the IrTe2/GaN(000-1) contact was studied in ML-r2SCAN with HSE06 band edges (remark: this method failed a lab check), where its Schottky barrier to the conduction band equals 2.31 eV.

Within ML-r2SCAN with HSE06 band edges, the YC2/InAlAs2(001) contact (remark: this method failed a lab check) is found to have a Schottky barrier to the conduction band of 0.31 eV.